Surrogate-model predictions

ML-predicted DFT-HSE06 predicts that a Zr substitutional on Y complexed with a Zn substitutional on Y in cubic Y$_{2}$O$_{3}$ has a pair binding energy (positive means attraction) for ($\mathrm{Zn_{Y}}$-$\mathrm{Zr_{Y}}$)$^{-2}$ from $\mathrm{Zn_{Y}}^{-1}$ + $\mathrm{Zr_{Y}}^{-1}$ of 0.7 eV. ML-DFT-r2SCAN predicts that O-vacancy-assisted migration of O-site As in α-quartz SiO$_{2}$ (singly positive) has a migration barrier of 4.05 eV. ML-DFT-HSE06 gives a Li substitutional on In complexed with a Ga substitutional on P in zinc-blende InP (remark: shallow levels aren't counted) a (-2/-1) double acceptor level above the valence band of 1.32 eV. estimated DFT-HSE06 gives Cu in an interstitial position complexed with a substitutional Hf dopant in Si-I (remark: shallow levels aren't counted) a (0/+1) donor level above the valence band of 1.03 eV. ML-predicted DFT-HSE06 gives a Mg substitutional on Sn complexed with a Ga substitutional on Sn in tetragonal rutile SnO$_{2}$ (remark: shallow levels aren't counted) a (0/+1) donor level above the valence band of 0.35 eV. estimated DFT-HSE06 predicts that N in an interstitial position complexed with an Al substitutional on Si in 4H-SiC (space group P6$_{3}$mc) (remark: shallow levels aren't counted) has a (+1/+2) double donor level above the valence band of 0.15 eV. surrogate DFT-HSE06 predicts that a Se substitutional on O complexed with a Ga substitutional on Zr in monoclinic ZrO$_{2}$ (space group P2$_{1}$/c) (remark: shallow levels aren't counted) has a (-1/+1) transition level above the valence band of 2 eV. estimated DFT-HSE06 predicts that a Sc substitutional on Al complexed with a S substitutional on O in α-Al$_{2}$O$_{3}$ (space group R-3c) has a pair binding energy (positive means attraction) for Fermi level at the valence band maximum of 0.72 eV. ML-DFT-HSE06 gives Ag on Hf's site next to Si on O's site in HfO2 (space group Pca21) (remark: shallow levels aren't counted) a (-1/+1) transition level above the valence band of 3.55 eV. surrogate DFT-r2SCAN gives interstitial Hf ($\mathrm{Hf_{i}}$) diffusion in diamond-cubic C (doubly positive) a migration barrier of 2.69 eV. ML-predicted DFT-HSE06 predicts that a Zn substitutional on Al complexed with a Zn substitutional on Al in w-AlN (remark: shallow levels aren't counted) has a (0/+1) donor level above the valence band of 0.15 eV. ML-predicted DFT-r2SCAN gives Fe migration by the interstitial mechanism in ZnO (space group P63mc) (wurtzite, charge 0) a migration barrier of 0.72 eV. estimated DFT-HSE06 gives a Sc substitutional on Ga complexed with a Cl substitutional on N in wurtzite GaN (space group P6$_{3}$mc) a pair binding energy (positive means attraction) for ($\mathrm{Cl_{N}}$-$\mathrm{Sc_{Ga}}$)$^{+2}$ from $\mathrm{Cl_{N}}^{+2}$ + $\mathrm{Sc_{Ga}}^{0}$ of 0.18 eV. ML-predicted DFT-HSE06 gives Cl on O's site next to Te on O's site in alpha-quartz GeO2 (space group P3121) (remark: shallow levels aren't counted) a (+2/+3) triple donor level above the valence band of 0.8 eV. ML-estimated DFT-HSE06 gives Mn on La's site next to Ti on La's site in hexagonal La2O3 (space group P-3m1) (remark: shallow levels aren't counted) a (+1/+2) double donor level above the valence band of 1.53 eV. surrogate DFT-HSE06 gives S on O's site next to Sc on Ga's site in beta-Ga2O3 (space group C2/m) a pair binding energy (positive means attraction) for neutral pair from neutral constituents of -0.31 eV. ML-DFT-HSE06 gives H in an interstitial position complexed with a Hf substitutional on Ga in GaSb-I a pair binding energy (positive means attraction) for ($\mathrm{Hf_{Ga}}$-$\mathrm{H_{i}}$)$^{+2}$ from $\mathrm{Hf_{Ga}}^{+1}$ + $\mathrm{H_{i}}^{+1}$ of -0.08 eV. surrogate DFT-HSE06 gives Mg on Si's site next to Re on Si's site in beta-Si3N4 (space group P63/m) a pair binding energy (positive means attraction) for neutral pair from neutral constituents of 4.24 eV. surrogate DFT-r2SCAN gives Nb migration by the interstitial mechanism in GaAs (space group F-43m) (zinc-blende, charge +5) a migration barrier of 2.22 eV. ML-predicted DFT-r2SCAN predicts that interstitial Ru ($\mathrm{Ru_{i}}$) diffusion in zinc-blende CdTe (triply positive) has a migration barrier of 0.98 eV. estimated DFT-HSE06 gives a Sr substitutional on Zr complexed with a C substitutional on O in ordered Hf$_{0.5}$Zr$_{0.5}$O$_{2}$ (space group Pc) (ordered alloy) (remark: shallow levels aren't counted) a (0/+2) transition level above the valence band of 3.18 eV. ML-predicted DFT-HSE06 gives O in an interstitial position complexed with an As-on-B antisite defect in cubic BAs (remark: shallow levels aren't counted) a (+1/+2) double donor level below the conduction band of 1.04 eV. estimated DFT-HSE06 gives Br on O's site next to a vacancy of O in cubic Sc2O3 (space group Ia-3) (remark: shallow levels aren't counted) a (0/+1) donor level below the conduction band of 0.69 eV. estimated DFT-HSE06 gives a W substitutional on In complexed with a Ga substitutional on O in c-In$_{2}$O$_{3}$ a pair binding energy (positive means attraction) for Fermi level at the conduction band minimum of 2.38 eV.